Machine-learning estimates, not calculations

Mg substituting for Sc and the Nb-on-Sc substitution on neighbouring sites in bixbyite Sc2O3 was studied in ML-predicted HSE06 (remark: shallow levels aren't counted), where its transition level above valence band (+1/0) equals 4.03 eV.
Within ML-predicted HSE06, a complex of B replacing a C atom and a H interstitial in C (Fd-3m) (remark: shallow levels aren't counted) is found to have a E(-1/-2) − E_VBM of 5.05 eV.
Within ML-estimated HSE06, the F interstitial in the first coordination shell of one Ni atom in an interstitial position in hexagonal La2O3 (remark: shallow levels aren't counted) is found to have a ε(+2/+1) above the valence band maximum of 1 eV.
Within estimated HSE06, Te in place of one O atom beside In substituting for Ti in rutile TiO2 (remark: shallow levels aren't counted) is found to have a (+3/+1) level measured from the valence band maximum of 1.1 eV.
Within estimated HSE06, a nearest-neighbor pair of S replacing an O atom and a S_O substitution in bixbyite In2O3 (remark: shallow levels aren't counted) is found to have a +6/+4 level, VBM-referenced of 0.43 eV.
Within ML-HSE06, a complex of O replacing a N atom and substitutional Ti on the Ga sublattice in wurtzite GaN (remark: shallow levels aren't counted) is found to have a +2/+1 charge-state transition energy above the VBM of 2.03 eV.
Within surrogate HSE06, one Co atom in an interstitial position adjacent to Sc at a site normally held by Mg in rock-salt MgO (remark: shallow levels aren't counted) is found to have a transition level above valence band (+4/+3) of 0.43 eV.
The V_O defect in the first coordination shell of Cl substituting for O in bixbyite Y2O3 was studied in ML-HSE06 (remark: shallow levels aren't counted), where its transition level above valence band (0/-1) equals 5.27 eV.
Within estimated HSE06, the nearest-neighbour configuration of Ti on the Si sublattice and an extra Mn atom between lattice sites in 4H-SiC (remark: shallow levels aren't counted) is found to have a ε(+2/+1) referenced to the valence band edge of 1.01 eV.
A single F interstitial as a nearest neighbour of As on the Ce sublattice in fluorite CeO2 was studied in ML-predicted HSE06 (remark: shallow levels aren't counted), where its thermodynamic charge transition level (+1/0) from the valence band equals 0.79 eV.
A complex of a substitutional P atom and interstitial vanadium in Si was studied in estimated HSE06 hybrid DFT (remark: shallow levels aren't counted), where its E(2+/+) - E_VBM equals 0.49 eV.
Within ML-predicted HSE06, tellurium in place of one oxygen atom next to substitutional zirconium on the silicon sublattice in sinoite (Si2N2O) (remark: shallow levels aren't counted) is found to have a position of the -1/-2 level above the VBM of 5.51 eV.
Within ML-estimated HSE06, a complex of a Ba_Zr substitution and Ga substituting for Zr in Hf0.5Zr0.5O2 in hafnia's polar orthorhombic form, with Hf and Zr in alternate (001) planes (remark: shallow levels aren't counted) is found to have a 0/-1 level relative to the VBM of 0.92 eV.
Within estimated HSE06, silicon substituting for oxygen beside niobium substituting for silicon in α-quartz SiO2 (P3221) (remark: shallow levels aren't counted) is found to have a +5/+4 level relative to the VBM of 0.13 eV.
Within ML-predicted HSE06, Ca in place of one Al atom paired with a Hf atom occupying an Al site in α-Al2O3 (R-3c) (remark: shallow levels aren't counted) is found to have a 0/-1 level, VBM-referenced of 7.19 eV.
Within ML-estimated HSE06, a nearest-neighbor pair of Sb on the Sn site and substitutional Ga on the Sn sublattice in alpha-SnO (P4/nmm) (remark: shallow levels aren't counted) is found to have a ε(+1/0) − E_V of 0.03 eV.
C in place of one O atom next to F replacing an O atom in rutile SnO2 was studied in estimated HSE06 (remark: shallow levels aren't counted), where its ε(+3/0) − E_V equals 2.16 eV.
An empty O lattice site directly beside Ag at a site normally held by Zr in monoclinic ZrO2 (P21/c) was studied in ML-estimated HSE06 (remark: shallow levels aren't counted), where its +2/+1 level relative to the VBM equals 0.5 eV.
The Cu_Si-Sn_Ge pair in zinc-blende SiGe (F-43m) (an ordered alloy) was studied in surrogate HSE06 (remark: shallow levels aren't counted), where its (0/-1) level measured from the valence band maximum equals 0.23 eV.
Lithium on the silicon site next to an O_N substitution in β-Si3N4 was studied in ML-estimated HSE06 (remark: shallow levels aren't counted), where its transition level above valence band (-1/-2) equals 1.71 eV.
Within ML-HSE06, the nearest-neighbour configuration of Ta substituting for Si and Ta at a site normally held by Si in zircon-type HfSiO4 (remark: shallow levels aren't counted) is found to have a E(+1/0) − E_VBM of 5.12 eV.
A complex of substitutional N on the O sublattice and a Nb_Al substitution in rhombohedral LaAlO3 (R-3c) was studied in ML-estimated HSE06 (remark: shallow levels aren't counted), where its ε(+6/+5) referenced to the valence band edge equals 0.2 eV.
One As atom in an interstitial position and an extra Li atom between lattice sites side by side in zinc-blende AlAs (F-43m) was studied in ML-estimated HSE06 (remark: shallow levels aren't counted), where its +2/+1 level relative to the VBM equals 0.6 eV.
Within ML-predicted HSE06, the nearest-neighbour configuration of Ta occupying one Mo site and substitutional Cu on the Mo site in bulk 2H-MoS2 (remark: shallow levels aren't counted) is found to have a thermodynamic -2/-3 level above the valence band of 1.19 eV.
A complex of interstitial Cl and Li occupying one Al site at nearest-neighbour separation in wurtzite AlN was studied in ML-HSE06 (remark: shallow levels aren't counted), where its transition level for -2/-3 relative to the VBM equals 4.61 eV.
A Si atom occupying a Hf site next to an extra, interstitial Na atom in polar orthorhombic HfO2 (Pca21) was studied in estimated HSE06 (remark: shallow levels aren't counted), where its +1/-1 thermodynamic level (from VBM) equals 4.87 eV.
The C_N-Ge_B complex in h-BN was studied in estimated HSE06 (remark: shallow levels aren't counted), where its position of the 0/-2 level above the VBM equals 4.79 eV.
The Ga_B substitutional defect with a single O atom replacing As as its nearest neighbour in zinc-blende BAs was studied in ML-HSE06 (remark: shallow levels aren't counted), where its ε(+1/0) − E_V equals 0.62 eV.
The Ni interstitial and the Li_i defect side by side in CaF2 (Fm-3m) was studied in ML-predicted HSE06 (remark: shallow levels aren't counted), where its E(+3/+2) − E_VBM equals 3.06 eV.
Within estimated HSE06, Ga on P's site next to Li on In's site in zinc-blende InP (remark: shallow levels aren't counted) is found to have a 0/-1 charge-state transition energy above the VBM of 0.85 eV.
The Hf_Cu-Na_i pair in cuprite Cu2O was studied in ML-predicted HSE06 (remark: shallow levels aren't counted), where its +1/0 charge-state transition energy above the VBM equals 1.35 eV.
The N_i defect directly beside K at a site normally held by Zn in wurtzite ZnO was studied in surrogate HSE06 (remark: shallow levels aren't counted), where its (+1/0) level measured from the valence band maximum equals 1.02 eV.